Estimates for ideal, clean interfaces

ML-r²SCAN+rVV10 gives ScNiSb(110) on top of Pr₂O₂Te(103) a work of separation per unit area of 1.23 J/m2.